Crystal, Symmetry, System, Functional, Vacuum work function [eV]
Ir3ErSi2, No. 191, (10-11) slab, ML-r²SCAN, 4.60